Within ML-r2SCAN meta-GGA, the (1 0 0) Bi$_3$GaSe$_3$ surface [Pnnm] is found to have an ionization potential of 4.9 eV. the (0 0 1) Ba$_3$ThB$_2$Sb$_3$O$_{14}$ surface [C2/m] was studied in ML-r2SCAN meta-GGA, where its ionization potential equals 5.1 eV. Within ML-r2SCAN+rVV10, the (0 0 1) KCd$_4$P$_3$ surface [P4/mmm] is found to have an ionization potential of 2.5 eV. Within ML-r2SCAN meta-GGA, the (0 0 1) Al$_2$GeS surface [P$\bar{4}$m2] is found to have an ionization potential of 5.2 eV. Within ML-r2SCAN+rVV10, the ($\bar{2}$ 1 1) Cd$_6$PtAuI$_6$ surface [P$\bar{1}$] is found to have an ionization potential of 5.3 eV. The (012) surface of Ga16Al16BiAs31 [Fmm2] was studied in ML-r2SCAN meta-GGA, where its ionization potential equals 5.3 eV. the (0 0 1) CsPb$_2$Br$_5$ surface [I4/mcm] was studied in ML-r2SCAN+rVV10, where its ionization potential equals 5.6 eV. Within ML-r2SCAN meta-GGA, the (3 1 0) CdBSnP$_3$ surface [C222$_1$] is found to have an ionization potential of 5.3 eV.